formula; symmetry; case; method; remark; result
YBiS3; P21/m; V on Y's site; ML-HSE06; further charges may be stable; acceptor ionization energy (0/−) 1.24 eV
CoWO3(BO3); P21/m; -; ML-r²SCAN+U; -; estimated bandgap 1.75 eV
Sr0.5Ba0.5TiO3–Y0.5Bi0.5Al0.25Sc0.75O3 heterointerface on a (001) NaTaO3 substrate; -; -; an ML model of a dielectric-dependent hybrid+SOC; this method failed a lab check; conduction band discontinuity ΔE_c (positive if higher in the second layer) 1.58 eV
Bi3Mn(ClO3)6; P-1; -; ML-r²SCAN; -; hole effective mass 10.6 m_e
TiSeS; F-43m, no. 216; -; ML-r²SCAN+rVV10; -; bulk modulus 50.5 GPa
R-3m KLuS2(0001) on a Pnma BaCu2Se2(100) substrate, lattice match 2; -; -; ML-r²SCAN+rVV10; this method failed a lab check; work of separation W_sep 0.74 J m⁻²
Na3TlAg2O6; C2/m, no. 12; interstitial H (H_i); an ML model of the study of a defect (r²SCAN+rVV10, against HSE06's band edges, with one trapped carrier's self-interaction removed); further charges may be stable; E_form (mid-gap Fermi level, growth conditions favoring the defect) 0.27 eV
Fd-3m LuIr2(100) on Pm-3m PbTiO3(100); -; -; ML-r²SCAN+rVV10 with HSE06 band edges; this method failed a lab check; n-SBH 0.23 eV
SnGa on an a-Al2O3 substrate, with 2 O/nm² at the interface; -; -; ML-r²SCAN; a learned potential made the glass; ideal work of separation with unrelaxed surfaces 1.44 J m⁻²
Ca2Mn2PO3F7; P21/c; -; ML-r²SCAN+U; -; CBM effective mass 0.59 m_e
GaN–Ga0.8125In0.1875N heterointerface on a (0001) Al0.3125Ga0.6875N substrate; -; -; ML-HSE06+SOC; this method failed a lab check; valence band discontinuity ΔE_v (positive if higher in the first layer) -0.25 eV
C11H21N3; Cc; (11-1) surface; ML-r²SCAN+rVV10; -; ionization potential (IP) 4.44 eV
CsTlCO3; C2/m, no. 12; (10-1) slab; ML-r²SCAN; -; surface energy γ 0.13 J m⁻²
ScMoN3; C2/c; -; ML-r²SCAN; -; CBM effective mass 1.52 m_e
V(110) on LiYF4(112) (scheelite structure); -; -; ML-r²SCAN+rVV10 with HSE06 band edges; -; n-SBH 3.50 eV
SrV2O4; I4_1/a, no. 88; -; ML-r²SCAN+U; -; direction-averaged coefficient of linear thermal expansion (CLTE) at 300 K 7.0 ×10⁻⁶ K⁻¹